Estimates, from a fitted model

Table. ML-estimated ionization energy [electron volts].
Cu$_3$SnCN$_2$F$_5$, 6.15
CaCuTeF, 4.85
BaAgSF, 5.04
Sn$_5$H$_{18}$C$_3$Cl$_{13}$N$_3$, 6.94
CsHgC$_3$O$_3$N$_3$, 7.29
GaBi$_{0.05}$P$_{0.95}$, 5.71
OCSN, 7.19
Mn$_3$TeO$_5$, 4.92
ZrSe$_{0.7}$S$_{1.3}$, 6.60
TlBr$_3$ (thallic bromide), 7.67
NiPO3, 7.64
CaK$_2$C$_4$O$_4$N$_4$, 6.87
Cd$_2$Ge$_5$N$_8$, 6.31
MgSnS$_3$, 6.82
FeI3, 6.15
GaSeBr, 6.97